{"formula": "(100) cubic Ta15Cu8Pd3Rh4 surface", "sg": "P4332", "xc": "ML-PBEsol", "work function [eV]": 4.42}
{"formula": "(131) orthorhombic Y5Mo2C7 surface", "sg": "Cmmm", "xc": "ML-r2SCAN", "work function [eV]": 3.12}
{"formula": "BaRh2Al9", "sg": "P6/mmm", "case": "(11-20) surface", "xc": "ML-r2SCAN", "work function [eV]": 4.04}
{"formula": "(0001) hexagonal PrYAl6 surface", "sg": "P-6m2", "xc": "ML-r2SCAN", "work function [eV]": 3.70}